Estimates for ideal, clean interfaces

With ML-predicted r²SCAN+rVV10, we obtain for P42/mnm TiO2(110) on Pnnm RuAs2(101) a work of interfacial separation of 0.98 J/m².